Estimates for ideal, clean interfaces

| Crystal | Theory | Remark | Work of separation [J/m²] |
|---|---|---|---|
| Cmcm CrB(021) on I4/mmm Bi2O2Se(101) | ML-estimated r2SCAN+rVV10 | this method failed a lab check: work of separation | 2.94 |
| fcc Ag(110)/trigonal Co2AlSi2(0001) | ML-estimated r2SCAN+rVV10 | - | 1.99 |
| orthorhombic Ag2SeO4(011)/spinel Co3O4(110) | ML-estimated r2SCAN+rVV10 | - | 1.39 |
| hexagonal Cd(0001)/trigonal CaMg2N2(0001) | ML-estimated r2SCAN+rVV10 | this method failed a lab check: work of separation | 0.81 |
| cubic LaRu2(111)/cubic KBr(110) | ML-estimated r2SCAN+rVV10 | this method failed a lab check: work of separation | 0.56 |
| cubic LaMg(110)/tetragonal GeO2(110) | ML-estimated r2SCAN+rVV10 | this method failed a lab check: work of separation | 2.44 |
| cubic CdS(100)/half-Heusler LiAlSi(100) | ML-estimated r2SCAN+rVV10 | - | 2.19 |
| Fm-3m Co2MnSi(111) on Pbcn Mo2C(111) | ML-estimated r2SCAN+rVV10 | - | 4.4 |
| Im-3m V(110) on Ia-3 Gd2O3(110) | ML-estimated r2SCAN+rVV10 | this method failed a lab check: work of separation | 2.65 |
| hcp Lu(0001)/orthorhombic NbB(001) | ML-estimated r2SCAN+rVV10 | - | 3.67 |
| Cmc21 Ag2GeS3(100) on C2/c LuNbO4(110) | ML-estimated r2SCAN+rVV10 | - | 0.62 |
| cubic LaMg2(100)/hexagonal NiSb(10-11) | ML-estimated r2SCAN+rVV10 | - | 2.41 |
| cubic PtP2(100)/orthorhombic BaTiO3(100) | ML-estimated r2SCAN+rVV10 | - | 1.26 |
| tetragonal CrO2(110)/orthorhombic NiGe(101) | ML-estimated r2SCAN+rVV10 | - | 1.76 |
| I4/mcm W5Si3(110) on Fm-3m Mg2Sn(111) | ML-estimated r2SCAN+rVV10 | this method failed a lab check: work of separation | 1.82 |
| cubic RuAl(100)/trigonal Ti6O(0001) | ML-estimated r2SCAN+rVV10 | - | 6.45 |